Estimates for ideal, clean interfaces

Ni3Si(111) [Pm-3m] on an InP(111)B [F-43m] substrate / ML-estimated r²SCAN+rVV10 (remark: this method failed a lab check: work of separation) / work of separation 2.33 J/m²
P42/nmc ZrO2(100) on R-3m Sr3P2O8(0001) / ML-estimated r²SCAN+rVV10 / work of separation 1.04 J/m²
GaN(111)A [F-43m] on a KLaO2(0001) [R-3m] substrate / ML-estimated r²SCAN+rVV10 / work of separation 0.73 J/m²
TiB2(0001) [P6/mmm] on a GaAs(111)B [F-43m] substrate / ML-estimated r²SCAN+rVV10 (remark: this method failed a lab check: work of separation) / work of separation 3.82 J/m²